Machine-learning estimates, not calculations

[ML-predicted HSE06] tetragonal rutile SnO2, Fe on Sn's site next to O on Sn's site (remark: shallow levels aren't counted): ε(-1/-2) referenced to the valence band edge = 2.76 eV
[surrogate HSE06] 4H-SiC [P63mc], nearest-neighbor pair of S on the Si site and F on the C site (remark: shallow levels aren't counted): transition level above valence band (+2/+1) = 1.41 eV